At the ML-RPBE level, the Ag1 Rh2 Y6 (010) surface in Immm shows a CO adsorption energy (RPBE) of -2.34 eV. At the ML-RPBE level, the Ca6 Hf1 Ir6 Mg1 Zn10 (001) surface in P2₁2₁2₁ shows a hydrogen adsorption energy calculated with the RPBE functional of -0.39 eV. According to ML-r2SCAN, the (331) surface of LaThCo4 in F-43m has an E_ad of F using r²SCAN of -2.58 eV. At the ML-RPBE level, the Al5 Ge3 Hf1 Re6 (011) surface in Cmc2₁ shows a CO adsorption energy (RPBE) of -2.12 eV. According to ML-RPBE, the Mn3 O8 Sr3 (001) surface in Cmcm has a chlorine adsorption energy calculated with the RPBE functional of -0.85 eV. According to an ML model of the study of adsorption in HSE06 (starting from r2SCAN's structures), the Ag8 Sb2 Zn1 (123) surface in Immm has a DFT-HSE06 adsorption energy of atomic hydrogen of 0.11 eV. According to ML-RPBE, the (010) surface of MgCd4Ag4Rh2Au3 in Immm has an OH adsorption energy (RPBE) of 0.18 eV. According to an ML model of the study of adsorption in HSE06 (starting from r2SCAN+rVV10's structures), the C₃H₆Br₂Cu₂N₆ (10-2) surface in P2₁/m has a HSE06 adsorption energy of CO of -0.31 eV. At the ML-r2SCAN level, the B1 Ru1 (210) surface in P4₂/nmc shows a ΔE_OH* (r2SCAN) of -1.00 eV. At the ML-RPBE level, the (112) surface of Zr2AgIn in P4/mmm shows a H₂O adsorption energy (RPBE) of -0.72 eV. According to ML-r2SCAN, the B2 Ba1 O5 Zn1 (001) surface in C2 has an E_ad of O using r²SCAN of 3.22 eV. According to an ML model of the study of adsorption in HSE06 (starting from r2SCAN's structures), the (010) surface of In4SnO8 in C2/m has a HSE06 adsorption energy of OH of 1.33 eV. According to ML-RPBE, the (110) surface of Ga2AsP in P4/mmm has a HCOO adsorption energy (RPBE) of -0.62 eV. At the ML model of the study of adsorption in HSE06+D4 (starting from r2SCAN's structures) level, the (0001) surface of Lu2Ta3Hg2C4 in P-3m1 shows an energy of adsorption of nitrogen from D4-corrected HSE06 of 1.90 eV. According to ML-RPBE, the N38 Ti35 V4 (21-30) surface in P3m1 has an oxygen adsorption energy calculated with the RPBE functional of -1.52 eV. At the ML-RPBE level, the Mg7 Si16 W1 (010) surface in F222 shows a nitrogen adsorption energy calculated with the RPBE functional of -0.61 eV. According to an ML model of the study of adsorption in HSE06+D4 (starting from r2SCAN+rVV10's structures), the As5 Ba2 Pt6 (103) surface in I4/mmm has an energy of adsorption of hydrogen from D4-corrected HSE06 of -0.13 eV. According to ML-RPBE, the Na2 P3 Pd5 (101) surface in C2/c has a sulfur adsorption energy calculated with the RPBE functional of -0.90 eV. According to ML-RPBE, the (001) surface of Ir5Pd7 in C2/m has a hydrogen adsorption energy calculated with the RPBE functional of -0.29 eV. At the ML-RPBE level, the (100) surface of FeCoNiGe4 in Pbam shows a carbon adsorption energy calculated with the RPBE functional of 2.83 eV. At the ML model of the study of adsorption in HSE06 (starting from r2SCAN's structures) level, the Al1 Ir1 (10-10) surface in P6₃/mmc shows a DFT-HSE06 adsorption energy of atomic hydrogen of -0.69 eV. According to an ML model of the study of adsorption in HSE06 (starting from r2SCAN's structures), the Ca2 Sr1 (011) surface in Immm has a DFT-HSE06 adsorption energy of atomic oxygen of -2.68 eV. According to ML-r2SCAN, the (11-21) surface of LuAgGe in P-62m has a ΔE_OOH* (r2SCAN) of 1.59 eV. According to ML-r2SCAN, the B1 Co1 Fe1 (010) surface in Fmmm has a ΔE_CH₃* (r2SCAN) of 0.23 eV. At the ML model of the study of adsorption in HSE06+D4 (starting from r2SCAN+rVV10's structures) level, the Ba1 Cu1 In41 Ni18 (010) surface in P1 shows an adsorption energy E_ads of CO calculated using HSE06 with the D4 dispersion correction of -1.86 eV. According to ML-RPBE, the Cd1 In2 N4 Sn1 (010) surface in Pmn2₁ has a hydrogen adsorption energy calculated with the RPBE functional of -0.91 eV. According to ML-r2SCAN, the (010) surface of Pt3Ge2 in Ibam has an E_ad of H using r²SCAN of -0.34 eV. According to ML-RPBE, the Au2 Pd1 Sn6 (131) surface in C2/m has a hydrogen adsorption energy calculated with the RPBE functional of 0.35 eV. According to ML-RPBE, the Co2 O4 Sr1 (011) surface in Fmmm has a CH₃ adsorption energy (RPBE) of 0.20 eV. According to an ML model of the study of adsorption in HSE06 (starting from r2SCAN's structures), the C6 Mn2 Si2 Ti5 (0001) surface in P-3m1 has a DFT-HSE06 adsorption energy of atomic hydrogen of -0.49 eV. According to ML-RPBE, the (21-30) surface of ThRu3Si2 in P63/mcm has a hydrogen adsorption energy calculated with the RPBE functional of -0.75 eV. At the ML-r2SCAN level, the Al3 B1 N2 (123) surface in Immm shows a ΔE_CO* (r2SCAN) of -1.42 eV.